Compound; Theory; Remark; Schottky barrier height for holes [eV]
hexagonal cadmium selenide (10-10) with a tantalum dioxide (100) overlayer; ML-r2SCAN+rVV10 with HSE06 band edges; this method failed a lab check; 1.67
platinum diarsenide (100) with a tungsten diphosphide (010) overlayer; ML-r2SCAN+rVV10 with HSE06 band edges; this method failed a lab check; 0.52
lutetium tantalate (010) with a bcc tungsten (111) overlayer; ML-r2SCAN+rVV10 with HSE06 band edges; this method failed a lab check; 4.82
P4/mmm TiAl(101) on Fm-3m AgBr(100); ML-r2SCAN+rVV10 with HSE06 band edges; this method failed a lab check; 1.57
Cmcm ZrTe5(010) on P63/m Si3N4(10-10); ML-r2SCAN+rVV10 with HSE06 band edges; this method failed a lab check; 1.92
LaCuO2 (01-12) with a copper dialuminide (101) overlayer, coincidence cell 2; ML-r2SCAN+rVV10 with HSE06 band edges; this method failed a lab check; 2.71
magnesium pyrovanadate (001) with an aluminum (111) overlayer; ML-r2SCAN+rVV10 with HSE06 band edges; this method failed a lab check; 3.84
barium zinc oxysulfide (001) with a rhodium (110) overlayer; ML-r2SCAN+rVV10 with HSE06 band edges; this method failed a lab check; 1.70
yttrium orthovanadate (100) with a Cu6Sn5 (100) overlayer; ML-r2SCAN+rVV10 with HSE06 band edges; this method failed a lab check; 4.04
thulium oxysulfide (0001) with a HfMo2 (110) overlayer; ML-r2SCAN+rVV10 with HSE06 band edges; "this method failed a lab check; 4f levels left out"; 3.06
rhombohedral indium monoselenide (0001) with a trimolybdenum silicide (110) overlayer; ML-r2SCAN+rVV10 with HSE06 band edges; this method failed a lab check; 0.54
titanium cobalt antimonide (110) with a titanium ditelluride (0001) overlayer; ML-r2SCAN+rVV10 with HSE06 band edges; this method failed a lab check; 0.73